SrNaBO₃(010) [P2₁/c, no. 14], from the bulk band edges
functional: ML-HSE06
ionization potential: 5.5 eV

Nb₂Ba₃Te₈(01-15) [R-3m, no. 166], from the bulk band edges
functional: ML-HSE06
ionization potential: 5.1 eV

Ca₂SiO₄(001) [Imma, no. 74], from the bulk band edges
functional: ML-HSE06
ionization potential: 6.5 eV

Sr(S3)2 [Fddd], (001) surface, from the bulk band edges
functional: ML-HSE06
ionization potential: 6.3 eV

Li2AlO(BO3) [P21/c], (100) surface, from the bulk band edges
functional: ML-HSE06
ionization potential: 7.7 eV

PbBAsS₄(301) [P2₁, no. 4], from the bulk band edges
functional: ML-HSE06
ionization potential: 6.3 eV

C₁₂H₈FeN₁₀(11-2) [C2/m, no. 12], from the bulk band edges
functional: ML-r²SCAN+rVV10
ionization potential: 5.1 eV

Sr₂SiO₃Br₂(110) [I4/m, no. 87], from the bulk band edges
functional: ML-r²SCAN
ionization potential: 7.2 eV

Sc₆Bi₁₇SbO₃₆(012) [P1, no. 1], from the bulk band edges
functional: ML-HSE06
ionization potential: 5.6 eV

BaGaAsO5 [P3221], (10-10) surface, from the bulk band edges
functional: ML-r²SCAN
ionization potential: 7.4 eV

NH₄Cd₂F₅(001) [Pmmn, no. 59], from the bulk band edges
functional: ML-r²SCAN+rVV10
ionization potential: 7.8 eV

MnZn₄Se₄S(110) [Imm2, no. 44], from the bulk band edges
functional: ML-r²SCAN+rVV10
ionization potential: 5.9 eV

Au₂Tl₂P₂Se₆(010) [C2/m, no. 12], from the bulk band edges
functional: ML-HSE06
ionization potential: 5.6 eV

Gd₂Te₄O₁₁(100) [P2₁/c, no. 14], from the bulk band edges
functional: ML-HSE06
ionization potential: 6.8 eV

Cu₅YS₄(100) [Immm, no. 71], from the bulk band edges
functional: ML-r²SCAN
ionization potential: 4.6 eV

TlF₃(01-12) [R-3c, no. 167], from the bulk band edges
functional: ML-r²SCAN
ionization potential: 10.5 eV